Estimates for ideal, clean interfaces

1. TaN (100) [Fm-3m] on a NaTlO2 (10-14) [R-3m] substrate: ML-estimated r²SCAN+rVV10 (remark: this method failed a lab check: work of separation) separation work 2.88 J/m²
2. Cmcm ZrSi2(010) on P4/mmm TiAl(001): ML-estimated r²SCAN+rVV10 separation work 5.15 J/m²
3. MoTe2 (001) [P21/m] on a SnF3 (110) [Fm-3m] substrate: ML-estimated r²SCAN+rVV10 (remark: this method failed a lab check: work of separation) separation work 0.16 J/m²
4. Pm-3m VRh3(110) on Cc Cu2SiS3(010): ML-estimated r²SCAN+rVV10 (remark: this method failed a lab check: work of separation) separation work 3.07 J/m²
5. TbTe (100) [Fm-3m] on a PrSF (001) [P4/nmm] substrate: ML-estimated r²SCAN+rVV10 (remark: this method failed a lab check: work of separation) separation work 0.7 J/m²
6. R-3m RbTmO2(0001) on R-3m RbDyO2(10-14): ML-estimated r²SCAN+rVV10 separation work 0.26 J/m²
7. Fm-3m ScSb(100) on Fd-3m PrMg2(100): ML-estimated r²SCAN+rVV10 separation work 1.67 J/m²
8. ZnGa2O4 (100) [Fd-3m] on a CaNb2O4 (100) [Pbcm] substrate: ML-estimated r²SCAN+rVV10 separation work 2.15 J/m²
9. Ti (0001) [P63/mmc] on a ZnS (111)A [F-43m] substrate: ML-estimated r²SCAN+rVV10 (remark: this method failed a lab check: work of separation) separation work 2.1 J/m²
10. MoS2 (0001) [R3m] on a Sr2ZnN2 (110) [I4/mmm] substrate: ML-estimated r²SCAN+rVV10 separation work 0.49 J/m²
11. R32 Ni3S2(10-11) on I4/mmm Sr3Ti2O7(001): ML-estimated r²SCAN+rVV10 (remark: this method failed a lab check: work of separation) separation work 1.12 J/m²
12. Pm-3m CoGa(110) on Pnma LaScO3(001): ML-estimated r²SCAN+rVV10 (remark: this method failed a lab check: work of separation) separation work 1.34 J/m²
13. InAs (111)A [F-43m] on a MoS2 (0001) [P63/mmc] substrate: ML-estimated r²SCAN+rVV10 separation work 0.33 J/m²
14. CaCl2 (010) [Pnnm] on a WS2 (0001) [P63/mmc] substrate: ML-estimated r²SCAN+rVV10 separation work 0.15 J/m²
15. PtTe (0001) [R-3m] on an Al2O3 (01-12) [R-3c] substrate: ML-estimated r²SCAN+rVV10 (remark: this method failed a lab check: work of separation) separation work 0.48 J/m²
16. TaS2 (0001) [P63/mmc] on a KLaO2 (0001) [R-3m] substrate: ML-estimated r²SCAN+rVV10 (remark: this method failed a lab check: work of separation) separation work 0.47 J/m²